Estimates for ideal, clean interfaces

## Ir2Si(100)/PtS(110) interface
surrogate r2SCAN+rVV10 results
remark: this method failed a lab check: work of separation
work per unit area to separate the interface into two free surfaces: 2.77 J/m^2

## LaRh2(111)/trigonal SiO2(10-10) interface
surrogate r2SCAN+rVV10 results
remark: this method failed a lab check: work of separation
work per unit area to separate the interface into two free surfaces: 3.03 J/m^2

## Fd-3m YNi2(110) on P21/m TaSe3(10-2)
surrogate r2SCAN+rVV10 results
work per unit area to separate the interface into two free surfaces: 2.22 J/m^2

## Zr2Si(001)/CdTe(110) interface
surrogate r2SCAN+rVV10 results
remark: this method failed a lab check: work of separation
work per unit area to separate the interface into two free surfaces: 2.05 J/m^2

## Pnma PtGe(001) on P4/nmm BiOBr(001)
surrogate r2SCAN+rVV10 results
remark: this method failed a lab check: work of separation
work per unit area to separate the interface into two free surfaces: 0.32 J/m^2

## Ce(001) on MgF2(110) (rutile structure)
surrogate r2SCAN+rVV10 results
remark: this method failed a lab check: a work of adhesion's change between two substrates
reversible work per unit area to separate the interface into two free surfaces: 0.83 J/m^2

## LaSn3(110)/Mo2GaC(10-12) interface
surrogate r2SCAN+rVV10 results
work per unit area to separate the interface into two free surfaces: 2.11 J/m^2

## Cmcm Pd3Te2(010) on Im-3m W(111)
surrogate r2SCAN+rVV10 results
work per unit area to separate the interface into two free surfaces: 3.7 J/m^2